Estimates from a network trained on simulations (not first-principles results):

[ML-hybrid DFT (HSE06)] silver indium oxide (P2₁/c), Sm on the Ag site (remark: further charges may be stable; 4f levels left out): (0/+) thermodynamic transition level above the valence band edge = 1.40 eV
[ML-r2SCAN with HSE06 band edges] SrY2S4 (Pnma), La on Sr's site (remark: further charges may be stable): (0/+) thermodynamic transition level above the valence band edge = 2.67 eV
[ML-hybrid DFT (HSE06)] CdF2 (P42/mnm), N on F's site (remark: further charges may be stable): (0/+) thermodynamic transition level above the valence band edge = 1.03 eV
[ML-r2SCAN+rVV10 with HSE06 band edges] orthorhombic SnSe (tin selenide) (#62), F_Se (remark: further charges may be stable): (0/+) thermodynamic transition level above the valence band edge = 0.99 eV